c-BN(001)/CaAu5 interface; ML-r2SCAN with HSE06 band edges (remark: this method failed a lab check); electron barrier: 3.63 eV
6H-SiC(000-1)/MgAg interface; ML-r2SCAN with HSE06 band edges (remark: this method failed a lab check); electron barrier: 1.99 eV
Si(110)/V2Ga5 interface, with P segregation; ML-r2SCAN with HSE06 band edges (remark: this method failed a lab check); electron barrier: 0.43 eV
PdGe on AlGaAs2(110); ML-r2SCAN with HSE06 band edges (remark: this method failed a lab check); electron barrier: 1.01 eV
LaPt2 on AlAs(001); ML-r2SCAN with HSE06 band edges (remark: this method failed a lab check); electron barrier: 0.69 eV
6H-SiC(000-1)/Sc5Si3 interface; ML-r2SCAN with HSE06 band edges (remark: this method failed a lab check); electron barrier: 0.94 eV
diamond(110)/Ca2N interface; ML-r2SCAN with HSE06 band edges (remark: this method failed a lab check); electron barrier: 3.85 eV
Si(001)/Ni3B interface, with Ga segregation; ML-r2SCAN with HSE06 band edges (remark: this method failed a lab check); electron barrier: 0.58 eV
CdSe(000-1)/VCo2Ga interface; ML-r2SCAN with HSE06 band edges (remark: this method failed a lab check); electron barrier: 0.09 eV
ZnO(0001)/PtPb4 interface; ML-r2SCAN with HSE06 band edges (remark: this method failed a lab check); electron barrier: -0.40 eV
ZnTe(110)/Co3B interface; ML-r2SCAN with HSE06 band edges (remark: this method failed a lab check); electron barrier: 1.00 eV
InAs(110)/ScNiSi interface; ML-r2SCAN with HSE06 band edges (remark: this method failed a lab check); electron barrier: -0.56 eV
V3Pd on BAs(001); ML-r2SCAN with HSE06 band edges (remark: this method failed a lab check); electron barrier: 1.12 eV
InP(001)/TaPd2 interface; ML-r2SCAN with HSE06 band edges (remark: this method failed a lab check); electron barrier: 0.39 eV
GaN(0001)/ScIr2 interface; ML-r2SCAN with HSE06 band edges (remark: this method failed a lab check); electron barrier: 0.92 eV
CdS(0001)/Nb4N5 interface; ML-r2SCAN with HSE06 band edges (remark: this method failed a lab check); electron barrier: 0.09 eV
AlGaN2(10-10)/Ti3SiC2 interface; ML-r2SCAN with HSE06 band edges (remark: this method failed a lab check); electron barrier: 1.57 eV
Si(111)/YIn interface, with Ti segregation; ML-r2SCAN with HSE06 band edges (remark: this method failed a lab check); electron barrier: 0.30 eV
In2AsP(001)/Ti2Ga interface; ML-r2SCAN with HSE06 band edges (remark: this method failed a lab check); electron barrier: -0.07 eV
AlGaN2(10-10)/CoSi2 interface; ML-r2SCAN with HSE06 band edges (remark: this method failed a lab check); electron barrier: 1.57 eV
AlGaAs2(110)/MoNi4 interface; ML-r2SCAN with HSE06 band edges (remark: this method failed a lab check); electron barrier: 0.85 eV
Si(111)/YIr interface, with Be segregation; ML-r2SCAN with HSE06 band edges (remark: this method failed a lab check); electron barrier: 0.41 eV
ZrNi on AlGaN2(0001); ML-r2SCAN with HSE06 band edges (remark: this method failed a lab check); electron barrier: 1.09 eV
BAs(110)/IrSn interface; ML-r2SCAN with HSE06 band edges (remark: this method failed a lab check); electron barrier: 1.52 eV
Ti3Pt5 on SiGe(110); ML-r2SCAN with HSE06 band edges (remark: this method failed a lab check); electron barrier: 0.73 eV
Ga2AsSb(001)/Hf5Si3 interface; ML-r2SCAN with HSE06 band edges (remark: this method failed a lab check); electron barrier: 0.13 eV
c-BN(001)/YSe interface; ML-r2SCAN with HSE06 band edges (remark: this method failed a lab check); electron barrier: 3.30 eV
In2AsP(001)/BeCu interface; ML-r2SCAN with HSE06 band edges (remark: this method failed a lab check); electron barrier: -0.05 eV
MgAu on GaAs(110); ML-r2SCAN with HSE06 band edges (remark: this method failed a lab check); electron barrier: 0.75 eV
YCu5 on ZnTe(001); ML-r2SCAN with HSE06 band edges (remark: this method failed a lab check); electron barrier: 0.86 eV
Si(001)/NiZn interface, with Au segregation; ML-r2SCAN with HSE06 band edges (remark: this method failed a lab check); electron barrier: 0.54 eV
O-terminated diamond(001)/VRh interface; ML-r2SCAN with HSE06 band edges (remark: this method failed a lab check); electron barrier: 3.06 eV